Values estimated by a neural network for known or invented materials (not simulated directly):

crystal & space group & case & functional & γ$_{surf}$ [J m-2] \\
\hline
BaIr2Sb2 & I4/mmm & (107) surface & ML-r²SCAN+rVV10 & 0.81 \\
(001) NbMoO$_{5}$F surface & Pm, no. 6 & - & ML-DFT-r2SCAN & 0.34 \\
CoAu7 & I4/mmm & (001) surface & ML-DFT-r2SCAN & 1.04 \\
(101) K$_{3}$ReO$_{5}$ surface & P2$_{1}$2$_{1}$2$_{1}$, no. 19 & - & ML-DFT-r2SCAN & 0.27 \\